Machine-learning estimates, not calculations

| Compound | Space group | Case | Method | Result |
|---|---|---|---|---|
| monoclinic ordered Hf0.5Zr0.5O2 | Pc | Va_Hf-La_Hf complex, ordered mixed crystal | surrogate HSE06 hybrid DFT | association energy (positive if bound) for La_Hf (q = 0) + Va_Hf (q = 0) → (La_Hf–Va_Hf) (q = 0) 1.22 eV |
| β-Si3N4 | - | O_N-Al_Si complex | ML-predicted HSE06 hybrid DFT | association energy (positive if bound) for Al_Si (q = -1) + O_N (q = -1) → (Al_Si–O_N) (q = -2) -0.38 eV |
| diamond cubic Si | - | Cr_i-Va_Si complex | estimated HSE06 hybrid DFT | association energy (positive if bound) for Va_Si (q = 0) + Cr_i (q = +1) → (Va_Si–Cr_i) (q = +1) 2 eV |
| zinc-blende GaAs | - | Ca_Ga-Al_Ga complex | ML-HSE06 hybrid DFT | association energy (positive if bound) for EF = Ev + Eg/2 0.01 eV |
| hexagonal La2O3 | P-3m1 | C_i-Va_O complex | ML-predicted HSE06 hybrid DFT | association energy (positive if bound) for Va_O (q = +2) + C_i (q = +4) → (Va_O–C_i) (q = +6) -0.96 eV |
| 4H-SiC | P63mc | F_i-Al_Si complex | surrogate HSE06 hybrid DFT | association energy (positive if bound) for Al_Si (q = -1) + F_i (q = -1) → (Al_Si–F_i) (q = -2) -0.27 eV |
| cubic GaP | - | Be_Ga-Be_Ga complex | ML-predicted HSE06 hybrid DFT | association energy (positive if bound) for neutral pair from neutral constituents -0.4 eV |
| β-Ga2O3 | C2/m | Si_Ga-Hf_Ga complex | ML-HSE06 hybrid DFT | association energy (positive if bound) for Hf_Ga (q = +1) + Si_Ga (q = +1) → (Hf_Ga–Si_Ga) (q = +2) -0.28 eV |
| diamond-cubic Ge | Fd-3m | Y on Ge's site next to interstitial F | surrogate HSE06 hybrid DFT | association energy (positive if bound) for Y_Ge (q = -1) + F_i (q = +1) → (Y_Ge–F_i) (q = 0) 1.01 eV |
| monoclinic HfO2 | P21/c | Na_i-W_Hf complex | surrogate HSE06 hybrid DFT | association energy (positive if bound) for W_Hf (q = -3) + Na_i (q = 0) → (W_Hf–Na_i) (q = -3) 1.2 eV |
| monoclinic ZrO2 | P21/c | Ba on Zr's site next to Cl on O's site | surrogate HSE06 hybrid DFT | association energy (positive if bound) for neutral pair from neutral constituents 4.01 eV |
| zinc-blende BAs | - | Cu_i-Cu_i complex | estimated HSE06 hybrid DFT | association energy (positive if bound) for neutral pair from neutral constituents 1.26 eV |
| h-BN | - | Ga_B-Be_B complex | surrogate HSE06 hybrid DFT | association energy (positive if bound) for Be_B (q = 0) + Ga_B (q = 0) → (Be_B–Ga_B) (q = 0) 0.46 eV |
| 2H-MoS2 | P63/mmc | Mn_Mo-Ag_Mo complex | ML-predicted HSE06 hybrid DFT | association energy (positive if bound) for neutral pair from neutral constituents 0.7 eV |
| θ-Al2O3 | C2/m | In on Al's site next to Lu on Al's site | ML-estimated HSE06 hybrid DFT | association energy (positive if bound) for EF = Ev + Eg/2 -0.01 eV |
| wurtzite GaN | P63mc | interstitial C next to interstitial vanadium (V, which isn't a vacancy) | ML-predicted HSE06 hybrid DFT | association energy (positive if bound) for EF = Ev + Eg/2 1.43 eV |
| InGaZnO4 | P2/m | Sn on In's site next to interstitial Co, an ordered alloy | ML-HSE06 hybrid DFT | association energy (positive if bound) for Sn_In (q = +1) + Co_i (q = +2) → (Sn_In–Co_i) (q = +3) -0.91 eV |
| CuAu-I ordered In0.5Ga0.5As | P-4m2 | Si_In-P_Ga complex, ordered mixed crystal | ML-estimated HSE06 hybrid DFT | association energy (positive if bound) for P_Ga (q = 0) + Si_In (q = +1) → (P_Ga–Si_In) (q = +1) 0.15 eV |
| zircon-type ZrSiO4 | - | Y_Zr-Mn_Zr complex | ML-predicted HSE06 hybrid DFT | association energy (positive if bound) for p-type limit, EF = Ev 0.19 eV |
| 2H-WSe2 | P63/mmc | F_i-Zn_W complex | ML-HSE06 hybrid DFT | association energy (positive if bound) for Zn_W (q = 0) + F_i (q = -1) + h⁺ → (Zn_W–F_i) (q = 0) 0.52 eV |
| alpha-SnO | - | In_Sn-Be_Sn complex | ML-HSE06 hybrid DFT | association energy (positive if bound) for Be_Sn (q = 0) + In_Sn (q = -1) → (Be_Sn–In_Sn) (q = -1) 0.16 eV |
| argutite (GeO2) | - | Ni_i-Sb_Ge complex | ML-estimated HSE06 hybrid DFT | association energy (positive if bound) for Sb_Ge (q = +1) + Ni_i (q = 0) → (Sb_Ge–Ni_i) (q = +1) 0.18 eV |
| bixbyite In2O3 | Ia-3 | C_O-B_In complex | estimated HSE06 hybrid DFT | association energy (positive if bound) for B_In (q = 0) + C_O (q = +2) → (B_In–C_O) (q = +2) 2.04 eV |
| α-quartz SiO2 | - | Li_i-C_Si complex | surrogate HSE06 hybrid DFT | association energy (positive if bound) for C_Si (q = 0) + Li_i (q = -1) → (C_Si–Li_i) (q = -1) 2.17 eV |